crystal, symmetry, system, functional, remark, result
crystalline Al3ZrN4 electrode on a-ZrO2, -, -, ML-r²SCAN, a learned potential made the glass, work of separation with slabs frozen at the interface geometry 3.1 J m-2
orthorhombic BiCdO2Br(0 1 0) surface, Amm2, -, ML-r²SCAN, -, specific surface energy 0.4 J m-2
hexagonal CrSi, P-6m2, -, ML-r²SCAN, -, ΔH_f -0.1 eV atom⁻¹
trigonal AlGa2P3Se12, P3_1, -, ML-DD-RSH-CAM, -, predicted electronic band gap 2.9 eV
rhombohedral Ba3MgO4, R-3, -, "ML-r2SCAN+U, with HSE06's ε∞", -, static ε_r 23
hexagonal LaNiGe(10-12) surface, P6_3/mmc, -, ML-r²SCAN, -, specific surface energy 1.0 J m-2
monoclinic CaY2MgGa2Ge2Te4, Cm, -, ML-r²SCAN, -, predicted electronic band gap 0.1 eV
orthorhombic TiGe3O8, Cmmm, -, ML-r²SCAN, -, electronic part of the relative permittivity at the r²SCAN level 4.7
KNbO3/Y0.5Bi0.5Al0.25Sc0.75O3 grown on NdScO3(001), -, -, an ML model of a dielectric-dependent hybrid + SOC, this method failed a lab check, electron barrier from KNbO3 into Y0.5Bi0.5Al0.25Sc0.75O3 1.9 eV
amorphous Si97Mg3 oxynitride with 12% N, -, -, ML-r2SCAN+rVV10, a learned potential made the glass, ΔE_f -2.7 eV atom⁻¹
trigonal ordered U2V2Bi2I0.5Cl0.5, P3m1, -, ML-r2SCAN+D4, -, incompressibility 46 GPa
Sc4GeN2S, P-6m2, (10-11) surface, ML-r²SCAN, -, workfunction 3.3 eV
V2GaN MAX phase, -, -, "ML-r2SCAN, quasi-harmonic to first order", -, average linear CTE at 300 K (r2SCAN) 9 ×10⁻⁶ K⁻¹
orthorhombic K3NbTe4, Pnma, -, ML-r2SCAN+rVV10, -, hole mass 1.3 m0
tetragonal CdP2, P4_32_12, "Sn substituting for P (Sn_P), in the growth that favours it most", ML-r2SCAN with HSE06 band edges, further charges may be stable, defect formation energy at mid-gap 1.1 eV
triclinic ordered Ca2AgBr0.5Cl0.5O2(1 -1 0) surface, P-1, from the bulk band edges, ML-HSE06, -, ionization potential 5.4 eV
solid solution of selenium in rhodium at a temperature of 700 K, -, -, ML-r²SCAN, -, intergranular segregation free energy -1.1 eV
Li(110)/Ca4Al6O13(100), -, -, ML-r2SCAN+rVV10, this method failed a lab check, separation work 1.1 J m-2
monoclinic GaSi4H3Se, P2_1/m, Fe substituting for Ga (Fe_Ga), "an ML model of the study of a defect (r2SCAN, against HSE06's band edges)", further charges may be stable, mid-gap defect formation energy in the most favourable chemical-potential limit 2.4 eV
Ta2O5, C2/c, (11-1) surface, ML-r2SCAN+rVV10, -, specific surface energy 1.2 J m-2
tetragonal MnAl4Ni7Rh7, P4/mmm, -, ML-r²SCAN, -, ω_p 4.1 eV
monoclinic Cs2WF6(0 0 1) surface, P2_1/m, from the bulk band edges, ML-r2SCAN+U+rVV10, -, ionization potential 4.1 eV
monoclinic PbGeO4(0 1 0) surface, P2/c, -, ML-r²SCAN, -, ionization potential 7.6 eV
rhombohedral Tl2Mn3F8, R-3m, -, ML-r2SCAN+U, -, electron effective mass 0.6 m0
"AuBe electrode on a-ZrO2, with 2 O/nm² at the interface", -, -, ML-r²SCAN, a learned potential made the glass, work of separation with slabs frozen at the interface geometry 3.6 J m-2
amorphous La53Hf19Co19Si9 oxynitride with 37% N, -, -, ML-r²SCAN, a learned potential made the glass, static k value 23
hexagonal CoTi4S8(0001) surface, P6_3/mmc, -, ML-r²SCAN, -, workfunction 4.9 eV
orthorhombic Ca2InN, Cmcm, -, ML-r²SCAN, -, resistivity ρ at 300 K 94 μΩ·cm
MoAlGe, Fdd2, -, ML-r²SCAN, -, resistivity ρ at 300 K 49 μΩ·cm
trigonal BiSr4Te7, P-3m1, -, ML-r2SCAN+rVV10, -, ΔH_f -1.3 eV atom⁻¹
crystalline HfTiN2 electrode on a-ZrO2, -, -, ML-r²SCAN, a learned potential made the glass; this method failed a lab check, effective work function (EWF) 3.5 eV
Mg6Ga20PdPtO40, C2/m, -, ML-r²SCAN, -, electron effective mass 3 m0